Approximate values from a learned model (not calculations).

formula & symmetry & case & theory & remark & result \\
\hline
GaN & P63mc & Al on Ga's site & ML-r²SCAN & further charges may be stable & charge-state transition level (+/0) referenced to the VBM 0.01 eV \\
AgCuF₃ & C2/m, monoclinic & Cu_F, in the growth limit that most favours this defect & ML-r2SCAN with HSE06 band edges & further charges may be stable & defect formation energy at mid-gap 2.17 eV \\
hafnium silicate/crystalline MoNb interface & - & - & ML-r²SCAN & a learned potential made the glass; this method failed a lab check & gate electrode EWF 4.17 eV \\
Ca₃Ni₃PdO₈ & R3̄m, rhombohedral & - & ML-r2SCAN+U & without LO-TO splitting & highest phonon wavenumber at q = 0 (without LO–TO splitting) 548 cm⁻¹ \\
Ti₂AgN(010) surface & Cmcm, orthorhombic & - & ML-RPBE & - & adsorption energy of atomic carbon at the GGA-RPBE level 2.05 eV \\
interface between Ba₀.₇Sr₀.₃O and 1L-MoS₂ & - & - & ML-r2SCAN with hybrid band edges & a learned potential made the glass; this method failed a lab check & conduction band offset (Ba₀.₇Sr₀.₃O₁ relative to MoS₂) 2.68 eV \\
YZrTe₂ & R3̄m, rhombohedral & - & ML-r²SCAN & - & ΔHf -1.13 eV/atom \\
Rb₂MnHf₂Se₆(113̄) surface & C2/m, monoclinic & from the bulk band edges & ML-HSE & - & ionization potential (IP) 5.06 eV \\
Mo₃Te₄(011̄2) [R3̄]/zirconium silicate (100) [I4₁/amd] interface & - & - & ML-r2SCAN+rVV10 with HSE06 band edges & this method failed a lab check & n-type Schottky barrier height 2.72 eV \\
RhTe₂ & P3₂21, trigonal & - & ML-r2SCAN+rVV10 & - & ΔHf -0.42 eV/atom \\
Mo3W on amorphous HfO2 & - & - & ML-r²SCAN & a learned potential made the glass & work per unit area to separate the interface without relaxation 2.75 J/m2 \\
Ra₂TeSe₂ & I4/mmm, tetragonal & - & ML-DD-RSH-CAM with spin-orbit coupling & - & predicted band gap Eg 2.26 eV \\
calcium sulfide (100) [Fm3̄m] grown on potassium hexafluorosilicate (110) [Fm3̄m] & - & - & ML-r2SCAN+rVV10 & this method failed a lab check & W_sep 0.33 J/m2 \\
Ba₂ScPaO₆ & C2/m, monoclinic & - & ML-r²SCAN & - & bulk modulus B 134 GPa \\
Ti₅Te₄(100) [I4/m]/boron arsenide (110) [F4̄3m] interface & - & - & ML-r2SCAN+rVV10 with HSE06 band edges & this method failed a lab check & n-type Schottky barrier height 1.21 eV \\
FrDyMgCl6 & P-31c & - & ML-HSE & 4f levels left out & predicted band gap Eg 6.59 eV \\
Cd₂Pt₃IrO₁₂ & C2/m, monoclinic & - & ML-HSE & - & predicted band gap Eg 0.00 eV \\
a-Te-Ti-Sc-Nb-O (cation ratio Te:Ti:Sc:Nb = 39:34:17:10) & - & - & ML-r²SCAN & a learned potential made the glass & static dielectric constant 22.5 \\
CuAu₆Sn & C2/m, monoclinic & - & ML-r²SCAN & - & plasma frequency ωp 6.65 eV \\
K4SrSi3O9 & Ama2 & - & ML-r²SCAN & - & bulk modulus B 58 GPa \\
PtHfO₄ & I4₁md, tetragonal & - & ML-r²SCAN & - & high-frequency dielectric constant ε∞ 6.58 \\
Sc₂Cu₆Zr & P3̄m1, trigonal & - & ML-r²SCAN & - & plasma frequency ωp 3.66 eV \\
2L-ZrSeS & - & - & ML-r2SCAN+rVV10 & this method failed a lab check & work of separation W_sep 0.278 J/m2 \\
Sb & R3̄m, rhombohedral & Bi at infinite dilution & ML-r2SCAN+rVV10 & - & solution energy relative to the elemental solute 0.19 eV \\